| compound | space group | method | result |
|---|---|---|---|
| SnBi24GeO40 | No. 195 | ML-DFT (r2SCAN) | hole mass 4 m_e |
| Pd2ZrHfSb2 | No. 6 | ML-DFT (r2SCAN) | hole mass 0.5 m_e |
| C12H10CdCl2N6O2 | No. 13 | ML-r²SCAN+rVV10 | hole mass 4 m_e |
| Al3Ga3Sb2S12 | Cm | ML-r²SCAN+rVV10 | hole mass 2.4 m_e |
| In6Er3Gd8I3O24 | No. 2 | ML-DFT (r2SCAN) | hole mass 2.1 m_e |
| CaTe2 | No. 205 | ML-DFT (r2SCAN) | hole mass 1.4 m_e |
| NaH5P2O8 | No. 14 | ML-DFT (r2SCAN) | hole mass 21 m_e |
| PdRaTeO6 | No. 149 | ML-DFT (r2SCAN) | hole mass 5 m_e |
| Sr8Sb4OCl2 | Pm | ML-r²SCAN+rVV10 | hole mass 0.6 m_e |
| Np2AcK3S6 | No. 12 | ML-r²SCAN+rVV10 | hole mass 2.1 m_e |
| TiO(SO4) | P212121 | ML-r²SCAN, without spin-orbit coupling, averaged at 300 K, over all directions | direction-averaged hole mass 5 m_e |
| Sn7SiO16 | No. 71 | ML-r²SCAN+rVV10 | hole mass 1.7 m_e |
| Bi3Zn3Gd2BaH3 | No. 146 | ML-DFT (r2SCAN) | hole mass 0.3 m_e |
| C8H22Br2Si3 | No. 15 | ML-r²SCAN+rVV10 | hole mass 11 m_e |
| VCa4Si5N11 | No. 3 | ML-DFT (r2SCAN) | hole mass 2.4 m_e |
| NH4HF2 | No. 53 | ML-DFT (r2SCAN) | hole mass 9 m_e |
| InK3O3 | No. 14 | ML-r²SCAN+rVV10 | hole mass 16 m_e |
| GaSbCl6 | No. 14 | ML-r²SCAN+rVV10 | hole mass 5 m_e |
| AlHgKF6 | No. 149 | ML-DFT (r2SCAN) | hole mass 16 m_e |
| NiCsAsF6 | No. 143 | ML-r²SCAN+U | hole mass 16 m_e |
| Sn3O3N2 | No. 28 | ML-DFT (r2SCAN) | hole mass 2.0 m_e |
| VPO4 | No. 62 | ML-r²SCAN+U | hole mass 9 m_e |
| CoZnF4 | No. 14 | ML-r²SCAN+U | hole mass 20 m_e |
| Tl5ReAg3F12 | Cm | ML-DFT (r2SCAN) | hole mass 15 m_e |